A fitted model's guesses for materials that may not exist (not simulated directly):

ML-r²SCAN run on orthorhombic As4 Dy9 Sb6 Te2 Tm3 (Immm) finished: shear modulus = 45.7 GPa